Estimated by a model fitted to DFT

At the surrogate HSE06 level, a nearest-neighbor pair of W substituting for Hf and Sr replacing a Hf atom in HfO2 (Pca21) (remark: shallow levels aren't counted) shows a thermodynamic charge transition level (-1/-2) from the valence band of 3.91 eV.
At the surrogate HSE06 level, the interstitial Zr atom [+2] in rutile TiO2 shows an energy barrier for diffusion (excluding formation) of 1.7 eV.
According to estimated HSE06, a complex of a Ga_In substitution and interstitial iron in bixbyite In2O3 (Ia-3) has a pair binding energy at total charge +1 of 0.32 eV.
At the estimated HSE06 level, the Ga_La-Mn_La complex in hexagonal La2O3 shows a binding energy in the neutral charge state of 0.28 eV.